Estimated by a model fitted to DFT

ML-predicted r2SCAN+rVV10 gives neodymium oxide (0001) [P-3m1] on top of zinc sulfide (0001)B [P6_3mc] a work of separation of 0.95 J/m². ML-predicted r2SCAN+rVV10 gives MgCu2(100) [Fd-3m] on top of Zr9S2(001) [I4_1/amd] a work of separation of 3.16 J/m². ML-predicted r2SCAN+rVV10 predicts that osmium(0001) bonded to diniobium carbide (0001) (remark: this method has passed no lab check, and failed one on pairs that react) has a work of separation of 6.02 J/m². ML-predicted r2SCAN+rVV10 predicts that TmAu(110) [Pm-3m] on top of silver indium selenide (101) [I-42d] (remark: this method failed a lab check: work of separation) has a work of separation of 1.79 J/m². ML-predicted r2SCAN+rVV10 predicts that lanthanum dihydride (110) [Fm-3m] on top of ZrRh3(111) [Pm-3m] has a work of separation of 2.21 J/m². ML-predicted r2SCAN+rVV10 gives aluminum(111) [Fm-3m] on top of diiridium phosphide (110) [Fm-3m] a work of separation of 3.64 J/m². ML-predicted r2SCAN+rVV10 gives Ru7B3(10-10) [P6_3mc] on top of iron borate (10-14) [R-3c] (remark: this method failed a lab check: work of separation) a work of separation of 1.83 J/m². ML-predicted r2SCAN+rVV10 predicts that aluminum(100) [Fm-3m] on top of technetium(0001) [P6_3/mmc] has a work of separation of 4.21 J/m². ML-predicted r2SCAN+rVV10 gives tin(100) bonded to scandium diboride (10−11) (remark: this method has passed no lab check, and failed one on pairs that react) a work of separation of 1.9 J/m². ML-predicted r2SCAN+rVV10 gives iridium(100) [Fm-3m] on top of SrGa4(112) [I4/mmm] a work of separation of 4.06 J/m². ML-predicted r2SCAN+rVV10 predicts that P63/mmc Hf(10-10) on R-3c Ni3C(01-12) has a work of separation of 4.56 J/m². ML-predicted r2SCAN+rVV10 predicts that P6222 TaGe2(10-10) on Pn-3m Ag2O(110) (remark: this method failed a lab check: work of separation) has a work of separation of 3.14 J/m². ML-predicted r2SCAN+rVV10 gives cobalt(0001) bonded to vanadium disilicide (11−21) (remark: this method has passed no lab check, and failed one on pairs that react) a work of separation of 4.57 J/m². ML-predicted r2SCAN+rVV10 gives I4/m Ti5Se4(110) on Fm-3m ScSe(100) a work of separation of 0.63 J/m². ML-predicted r2SCAN+rVV10 gives Pt2B(0001) [P6_3/mmc] on top of titanium monoselenide (10-10) [P6_3/mmc] a work of separation of 1.96 J/m². ML-predicted r2SCAN+rVV10 predicts that iridium(001) bonded to SrO-ended strontium titanate (001) (remark: this method failed a lab check: a work of adhesion's change between two substrates) has a work of separation of 1.23 J/m². ML-predicted r2SCAN+rVV10 gives tellurium(10-10) [P3_121] on top of calcium sulfate (100) [Cmcm] a work of separation of 0.22 J/m². ML-predicted r2SCAN+rVV10 gives silver gallium selenide (103) [I-42d] on top of molybdenum ditelluride (0001) [P6_3/mmc] a work of separation of 0.25 J/m². ML-predicted r2SCAN+rVV10 predicts that rubidium iodide (110) [Fm-3m] on top of KNdS2(10-14) [R-3m] has a work of separation of 0.28 J/m². ML-predicted r2SCAN+rVV10 predicts that 6H silicon carbide (0001)B on top of zirconia(111) [Fm-3m] has a work of separation of 2.51 J/m². ML-predicted r2SCAN+rVV10 gives nickel monoaluminide (110) bonded to Sr-ended strontium hafnate (101) (remark: this method failed a lab check: a work of adhesion's change between two substrates) a work of separation of 1.31 J/m². ML-predicted r2SCAN+rVV10 predicts that antimony(0001) bonded to molybdenum mononitride (0001) (remark: this method has passed no lab check, and failed one on pairs that react) has a work of separation of 0.71 J/m². ML-predicted r2SCAN+rVV10 gives LaPt2(111) [Fd-3m] on top of NdCd(111) [Pm-3m] a work of separation of 3.18 J/m². ML-predicted r2SCAN+rVV10 predicts that V(110) on MoB2(01−12) (rhombohedral MoB2 structure) (remark: this method has passed no lab check, and failed one on pairs that react) has a work of separation of 5.36 J/m².